A fitted model's guesses for real and hypothetical materials.

According to ML-r2SCAN, YAg2PSe4 (space group P2/m, No. 10) has an elastic constant C11 of 96 GPa.

At the ML-r2SCAN level, LiBaN (space group P4_2/mmc, No. 131) shows an elastic constant C11 of 85 GPa.

According to ML-r2SCAN, YHf2Nb12Zn9 (space group P21) has an elastic constant C11 of 224 GPa.

According to ML-r2SCAN, CrGa6Pt2 (space group P-1, No. 2) has an elastic constant C11 of 160 GPa.

At the ML-r2SCAN level, Mg2CdHg2Se5 (space group Pnma) shows an elastic constant C11 of 65 GPa.

According to ML-r²SCAN+U, Y2Al2O7 (space group Fd-3m, No. 227) has an elastic constant C11 of 332 GPa.

According to ML-r²SCAN+rVV10, Ge3Se2SO14 (space group Pmn21) has an elastic constant C11 of 152 GPa.

According to ML-r2SCAN, CrMnGe (space group Pnma, No. 62) has an elastic constant C11 of 152 GPa.

At the ML-r2SCAN level, MgRuIrRh (space group F-43m) shows an elastic constant C11 of 354 GPa.

According to ML-r2SCAN, Ti2CuMo2 (space group C2/m) has an elastic constant C11 of 268 GPa.

According to ML-r2SCAN, CaCu3Ir4O12 (space group Im-3, No. 204) has an elastic constant C11 of 387 GPa.

At the ML-r2SCAN level, CaYSi2 (space group Amm2, No. 38) shows an elastic constant C11 of 142 GPa.

According to ML-r2SCAN, MgPb4 (space group I4/mmm) has an elastic constant C11 of 54 GPa.

At the ML-r²SCAN+rVV10 level, C6H12O4S (space group P21) shows an elastic constant C11 of 31 GPa.

According to ML-r2SCAN, In2CoNi2PtAl2 (space group P-4m2, No. 115) has an elastic constant C11 of 253 GPa.

According to ML-r2SCAN, IrAu4Ag (space group F-43m, No. 216) has an elastic constant C11 of 208 GPa.